| Compound | Functional | Remark | Schottky barrier height for electrons [eV] |
|---|---|---|---|
| P4/mmm PdHg(101) on P63/mmc BN(0001) | ML-r²SCAN+rVV10 with HSE06 band edges | this method failed a lab check | 2.98 |
| barium calcium tungstate (101) contacted by zirconium(10-10) | ML-r²SCAN+rVV10 with HSE06 band edges | this method failed a lab check | 0.27 |
| Fm-3m Au(100) on Pnma CaSc2O4(001) | ML-r²SCAN+rVV10 with HSE06 band edges | this method failed a lab check | 2.53 |
| lanthanum disilicate (011) contacted by AuSn4(010) | ML-r²SCAN+rVV10 with HSE06 band edges | this method failed a lab check | 3.95 |
| NaRhO2(10-14) contacted by magnesium(0001), fit 3 | ML-r²SCAN+rVV10 with HSE06 band edges | this method failed a lab check | 1.58 |
| cubic zinc sulfide (110) contacted by ruthenium diboride (001) | ML-r²SCAN+rVV10 with HSE06 band edges | this method failed a lab check | 1.55 |
| indium phosphide (110) contacted by AuSn4(010) | ML-r²SCAN+rVV10 with HSE06 band edges | this method failed a lab check | 0.50 |
| Fm-3m Pt(111) on Fm-3m K2SnCl6(111) | ML-r²SCAN+rVV10 with HSE06 band edges | this method failed a lab check | 0.63 |
| InGaP2(001) [zincblende (100)] contacted by BaNbO3(110) | ML-r²SCAN+rVV10 with HSE06 band edges | this method failed a lab check | 0.70 |
| SrAgP(0001) contacted by yttrium dihydride (111) | ML-r²SCAN+rVV10 with HSE06 band edges | this method failed a lab check | 0.95 |
| scandium aluminate (110) contacted by hexagonal carbon(0001) | ML-r²SCAN+rVV10 with HSE06 band edges | this method failed a lab check | 3.90 |
| hexagonal cadmium sulfide (11-20) contacted by niobium ditelluride (10-1) | ML-r²SCAN+rVV10 with HSE06 band edges | this method failed a lab check | 0.68 |
| P63/mmc Ti(0001) on P212121 Rb2S5(001) | ML-r²SCAN+rVV10 with HSE06 band edges | this method failed a lab check | 1.28 |
| rhombohedral germanium telluride (11-20) contacted by protactinium(110) | ML-r²SCAN+rVV10 with HSE06 band edges | this method failed a lab check | 0.45 |
| MgMoN2(0001) contacted by Ti2AlC(0001) | ML-r²SCAN+rVV10 with HSE06 band edges | this method failed a lab check | 1.51 |
| aluminum nitride (11-20) contacted by copper diselenide (010) | ML-r²SCAN+rVV10 with HSE06 band edges | this method failed a lab check | 3.64 |